P21/m TaSe3(10-1) on I41/amd HfSiO4(100) by ML-r2SCAN+rVV10 -> shortest distance across 2.8 Å
Fm-3m NiSi2(111) on I-42m Ag2BaGeS4(100) by ML-r2SCAN+rVV10 -> shortest distance across 2.2 Å
Pt₂Si(100) (I4/mmm) on a Ta₂Se(001) (P4/nmm) substrate by ML-r2SCAN+rVV10 -> shortest distance across 2.8 Å
Tc(0001) (P6₃/mmc) on a SrTiN₂(001) (P4/nmm) substrate, fit 2 by ML-r2SCAN+rVV10 -> shortest distance across 2.2 Å
HfIr₃(100) (Pm-3m) on an YPtSb(110) (F-43m) substrate by ML-r2SCAN+rVV10 -> shortest distance across 2.6 Å
Cu(110) (Fm-3m) on a CaIn₂P₂(0001) (P6₃/mmc) substrate by ML-r2SCAN+rVV10 -> shortest distance across 2.5 Å
BN(0001) (P6₃/mmc) on an Ag₂BaS₂(0001) (P-3m1) substrate by ML-r2SCAN+rVV10 -> shortest distance across 2.8 Å
Pt₂Si(101) (I4/mmm) on a PtO₂(110) (Pnnm) substrate by ML-r2SCAN+rVV10 -> shortest distance across 1.9 Å